ML-HSE06 with spin–orbit coupling predicts that the Hg$_{0.125}$Mg$_{0.875}$S$_{0.9375}$Se$_{0.0625}$/Zn$_{0.4375}$Cd$_{0.5625}$S heterojunction grown on GaAs(001) (remark: this method failed a lab check) has a valence band offset (first layer relative to the second layer) of -0.5 eV.
ML-r²SCAN+rVV10 with HSE06 band edges predicts that Ca$_4$As$_2$O(101) (I4/mmm) covered by Sn(101) (I4$_1$/amd), fit 3 (remark: this method failed a lab check) has a φ$_{Bn}$ of 0.9 eV.
ML-r²SCAN+rVV10 predicts that the bixbyite-structured In$_2$O$_3$(110)/Ni(001) interface (remark: this method failed a lab check) has a work of separation (WoS) of 2.2 J/m².
ML-r²SCAN+rVV10 predicts that a-Sc$_{0.54}$Hf$_{0.46}$O$_{1.73}$ (remark: a learned potential made the glass) has a dens. of 6.7 g/cc.
ML-r2SCAN meta-GGA gives La$_3$ThO$_6$I [Cmcm, orthorhombic] a compression modulus of 68 GPa.
ML-r2SCAN meta-GGA gives the nickel–iron anti-site defect pair in FeNi$_4$Ga [C2/m, monoclinic] (charge: 0) a swap energy ΔE$_{swap}$ for two nearby atoms of 0.0 eV.
ML-r2SCAN meta-GGA gives V-doped Pt at 800 K a grain boundary segregation free energy of 0.0 eV.
ML-r2SCAN meta-GGA predicts that BaGa2Se4 [Cccm] has a compression modulus of 29 GPa.
ML-r2SCAN meta-GGA predicts that Ca$_8$Ti$_3$In$_5$Cu$_9$Pt$_2$ [Cm, monoclinic] has a ħω_p of 2.1 eV.
ML-r²SCAN+rVV10 predicts that Li$_3$TaSe$_2$S$_2$ [Fmm2, orthorhombic] has a m$_e$* of 1.0 m_e.
ML-r²SCAN+rVV10 predicts that 1L-TiS$_3$ on a Mo(111) electrode has an unrelaxed interfacial cleavage energy of 5.4 J/m².
ML-r²SCAN+rVV10 gives amorphous Hf60Sr40 oxide (remark: a learned potential made the glass) an E of 95 GPa.
ML-r²SCAN with hybrid band edges predicts that amorphous Al0.6Sc0.4O1.5 on GaAs (remark: a learned potential made the glass; this method failed a lab check) has a conduction band offset (insulator relative to the semiconductor) of 2.3 eV.
ML-HSE06 hybrid DFT predicts that Ag2PtO3 [Cm] has a predicted energy band gap of 1.8 eV.
ML-r2SCAN meta-GGA predicts that crystalline TaZrC$_2$ on top of a-ZrO$_2$, with 4.5 interfacial O atoms per nm² (remark: a learned potential made the glass; this method failed a lab check) has an effective work function of 3.5 eV.
ML-r²SCAN+rVV10 gives a (110)-oriented Ti$_2$Zn$_4$Ag$_5$Te$_{11}$ surface [P1, triclinic] a vacuum work function of 5.4 eV.
ML-r2SCAN meta-GGA gives Ag$_2$CaHfS$_4$ [I-42m, tetragonal] a static ε$_r$ of 9.
ML-r²SCAN+rVV10 predicts that bilayer NbFeSe4 (remark: this method failed a lab check) has an interlayer separation energy of 0.36 J/m².
ML-r²SCAN+U gives Ti$_2$SnO$_6$ [I4$_1$/amd, tetragonal] a m$_e$* of 0.8 m_e.
ML-r2SCAN meta-GGA gives Ru2AlAs [P4/mmm] a compression modulus of 224 GPa.
ML-r2SCAN meta-GGA gives dilute-limit In incorporation in bcc vanadium a solution energy referenced to the solute's elemental chemical potential of 0.2 eV.
ML-r²SCAN+rVV10 with HSE06 band edges predicts that the RbErO$_2$(0001) (R-3m)/GeSe(001) (Pnma) interface (remark: 4f levels left out) has a valence band offset (film relative to the substrate) of 0.3 eV.
ML-r2SCAN meta-GGA gives a neutral vacancy on the O sublattice ($\mathrm{V_{O}}$) in K$_3$Bi$_7$As$_4$Se$_3$O$_{15}$ [P-1, triclinic] (O-rich) a ΔE$_f$ of 3.0 eV.
ML-HSE06 with spin–orbit coupling gives the Al$_{0.125}$Ga$_{0.875}$N/Mg$_{0.1875}$Cd$_{0.125}$Zn$_{0.6875}$O heterojunction grown on AlN(0001) (remark: this method failed a lab check) a conduction band offset (second layer relative to the first layer) of -0.7 eV.
ML-r2SCAN meta-GGA predicts that gallium fluoride [Cmcm, orthorhombic] has an isotopically pure average lattice thermal conductivity at 300 K (r2SCAN, BTE) of 7 W/mK.
ML-r²SCAN+rVV10 with HSE06 band edges gives the MgSiN$_2$(010)/Na(110) interface a φ$_{Bn}$ of 2.3 eV.
ML-r²SCAN with HSE06 band edges gives a substitutional S impurity at the Cl site ($\mathrm{S_{Cl}}$) in Suzuki phase Na$_6$CdCl$_8$ (remark: further charges may be stable) a (0/-) thermodynamic transition level above the valence band edge of 2.5 eV.
ML-r2SCAN meta-GGA gives a (001)-oriented copper bismuth oxide surface [P4/ncc, tetragonal] an ionisation energy of 4.7 eV.
ML-r2SCAN meta-GGA predicts that a (111)-oriented Y$_4$AgHg$_3$ surface [Im-3m, cubic] has a vacuum work function of 3.2 eV.
ML-r²SCAN+rVV10 gives Ag$_2$AlSrTe$_4$ [I-4, tetragonal] a predicted energy band gap of 0.0 eV.
ML-r2SCAN meta-GGA predicts that the (101) surface of Ni2RhBi4 [C2/m] has a surface energy γ of 0.6 J/m².
ML-r2SCAN meta-GGA gives a (110)-oriented Al$_2$SnS surface [I-42d, tetragonal] a surface energy γ of 0.6 J/m².